crystal; space group; functional; enthalpy of formation [eV atom⁻¹]
Ni₁₃Tm₆Zn₃; R3̄m; ML-DFT-r2SCAN; -0.46
Be₃₅O₃₆Pd; Cm; ML-DFT-r2SCAN; -2.84